compound	space group	functional	remark	estimated bandgap [eV]
URh2P2	P-3m1	ML-r²SCAN	-	0.0
Ca2Ho5Si2Ag2Ir3	F-43m	ML-r²SCAN	4f levels left out	0.0